Compound; Space group; Case; Functional; Remark; Result
EuGaO3; P21/m; -; ML-r²SCAN; -; shear modulus μ 53 GPa
BaMo9SeO29; P31m; (2-1-12) surface, from the bulk band edges; ML-r²SCAN; -; ionization energy 7.58 eV
AgFeO2 (silver ferrite); #166; (01-12) surface plane; ML-r²SCAN; -; ionization energy 5.11 eV
PS16Sn9Sr3Y; #43; -; ML-r²SCAN; -; predicted band gap 1.39 eV
Na3WO4F; P4/nmm; -; ML-r²SCAN; -; formation energy -2.47 eV per atom
cubic TiW(100) [bcc (100)]/orthorhombic Ca2Ge(100); -; -; ML-r2SCAN+rVV10 with HSE06 band edges; this method failed a lab check; electron barrier height 0.13 eV
InSb2Sc; #115; Sb-on-In antisite, at the allowed chemical potentials that minimize its formation energy; ML-r2SCAN+rVV10 with HSE06 band edges; further charges may be stable; defect formation energy E^f for a mid-gap Fermi level 1.23 eV
I4/m Ta4N5(100) on P21 HfZrO4(102) [ferroelectric hafnia (210)]; -; -; ML-r2SCAN+rVV10; this method failed a lab check; work of separation W_sep 2.12 J m⁻²
NiO27Si26; #216; -; ML-r²SCAN; -; compression modulus 101 GPa
BeLu8Ni3O16; #12; -; ML-r2SCAN+U; -; shear modulus μ 74 GPa
cubic Si(110) with a hexagonal K3P(0001) overlayer, lattice match 2; -; -; ML-r2SCAN+rVV10; this method failed a lab check; work of separation W_sep 0.88 J m⁻²
CuGeNi4; #191; -; ML-r²SCAN; -; plasma frequency 4.50 eV
As4SiSnZn2(102) slab; #121; -; ML-r2SCAN+rVV10; -; ionization energy 5.12 eV
BH3Na(110) slab; #12; -; ML-r2SCAN+rVV10; -; ionization energy 5.79 eV
Rb8Ag8Bi7ScCl40; P-1; -; ML-HSEsol; -; predicted band gap 3.65 eV
Ag6Hf3In2Ir3Sn5(103) slab; #47; -; ML-r²SCAN; -; specific surface energy 1.09 J m⁻²